Estimates for ideal, clean interfaces

Re(0001)/sinoite-structured Si2N2O(110) stack by ML-estimated r2SCAN+rVV10 (remark: this method failed its lab check) -> interface separation energy 2.28 J m⁻²
hexagonal Ru(10-11)/tetragonal K2PdCl4(001) stack by ML-estimated r2SCAN+rVV10 (remark: this method failed a lab check: work of separation) -> work of separation per unit area 1 J m⁻²
cubic ScAl3(100)/hexagonal Zr3Al3C5(0001) stack by ML-estimated r2SCAN+rVV10 -> work of separation per unit area 2.25 J m⁻²
Hf(0001)/V-ended aluminium diboride-structured VB2(0001) stack by ML-estimated r2SCAN+rVV10 (remark: this method has passed no lab check, and failed one on pairs that react) -> interface separation energy 4.72 J m⁻²
Ba(110) on Si3N4(10−10) (α-silicon nitride structure) by ML-estimated r2SCAN+rVV10 (remark: this method failed its lab check) -> interface separation energy 2.5 J m⁻²
P4/nmm Ta2Se(001) on P63/mmc Ti(0001) by ML-estimated r2SCAN+rVV10 -> work of separation per unit area 2.05 J m⁻²
hexagonal AlN(10-10)/rhombohedral IrF3(10-11) stack by ML-estimated r2SCAN+rVV10 -> work of separation per unit area 2.23 J m⁻²
Ga(010)/monazite-structured LaPO4(010) stack by ML-estimated r2SCAN+rVV10 (remark: this method failed a lab check: a work of adhesion's change between two substrates) -> interface separation energy 0.51 J m⁻²